Estimated by a model fitted to DFT

C15 NdPt2(110)/AlB2-type YSi2(10-11) by surrogate r2SCAN+rVV10 => separation work 3.08 J m⁻²
β-WP2(021)/cubic TbHg(100) by surrogate r2SCAN+rVV10 => separation work 3.46 J m⁻²
Immm LiC(011) on I4/mmm SrO2(001) by surrogate r2SCAN+rVV10 => separation work 0.84 J m⁻²
tetragonal YB4(100)/trigonal La2O2S(0001) by surrogate r2SCAN+rVV10 (remark: this method failed a lab check: work of separation) => separation work 1.45 J m⁻²
tetragonal ZnSnP2(100)/orthorhombic CaZrO3(010) by surrogate r2SCAN+rVV10 => separation work 0.72 J m⁻²
hexagonal Hf2S(0001)/cubic BaF2(111) by surrogate r2SCAN+rVV10 (remark: this method failed a lab check: work of separation) => separation work 0.98 J m⁻²
hexagonal C(0001)/tetragonal WSi2(001) by surrogate r2SCAN+rVV10 => separation work 0.47 J m⁻²
hexagonal Ni3N(0001)/cubic InSb(111)B by surrogate r2SCAN+rVV10 (remark: this method failed a lab check: work of separation) => separation work 2.63 J m⁻²
rhombohedral NiS(11-20)/cubic La(111) by surrogate r2SCAN+rVV10 => separation work 3.35 J m⁻²
P213 PtAl(110) on P4/mmm PdHg(101) by surrogate r2SCAN+rVV10 => separation work 2.45 J m⁻²
Fm-3m NdTe(100) on Fm-3m Rb2PtCl6(100) by surrogate r2SCAN+rVV10 (remark: this method failed a lab check: work of separation) => separation work 0.36 J m⁻²
Fm-3m Cu(111) on Fm-3m CaF2(111) by surrogate r2SCAN+rVV10 (remark: this method failed a lab check: work of separation) => separation work 0.43 J m⁻²
Pm-3m LuMg(110) on I4/m Hf5Te4(110) by surrogate r2SCAN+rVV10 => separation work 1.67 J m⁻²
Pm-3m Sc3InN(110) on I4/mcm Hf2Si(001) by surrogate r2SCAN+rVV10 => separation work 2.26 J m⁻²
TaN(10-11) [P-6m2]/tetragonal AlInP2(100) [zincblende (110)] by surrogate r2SCAN+rVV10 (remark: this method failed a lab check: work of separation) => separation work 2.77 J m⁻²
orthorhombic TiGe2(111)/monoclinic CuAl(001) by surrogate r2SCAN+rVV10 => separation work 2.37 J m⁻²
C15 ScNi2(110)/cubic Ca3SnO(110) by surrogate r2SCAN+rVV10 (remark: this method failed a lab check: work of separation) => separation work 2.11 J m⁻²
P-3m1 Ta2C(0001) on Pnma PdGe(111) by surrogate r2SCAN+rVV10 => separation work 4.09 J m⁻²
Au(001) on N-ended Ta2N(11−21) (ε-Fe2N structure) by surrogate r2SCAN+rVV10 (remark: this method has passed no lab check, and failed one on pairs that react) => ideal work of separation (W_sep) 1.74 J m⁻²
Pm-3m HfRu(110) on P63mc BeO(11-20) by surrogate r2SCAN+rVV10 (remark: this method failed a lab check: work of separation) => separation work 1.03 J m⁻²
trigonal Ti2O(0001)/hexagonal ZrNi3(0001) by surrogate r2SCAN+rVV10 => separation work 4.65 J m⁻²
hexagonal WC(10-11)/zinc-blende ZnTe(111)A by surrogate r2SCAN+rVV10 (remark: this method failed a lab check: work of separation) => separation work 1.73 J m⁻²
tetragonal AgLaOS(001)/rhombohedral CuInO2(11-20) by surrogate r2SCAN+rVV10 => separation work 1.16 J m⁻²
cubic LaZn(110)/hexagonal Tm(10-10) by surrogate r2SCAN+rVV10 => separation work 2.08 J m⁻²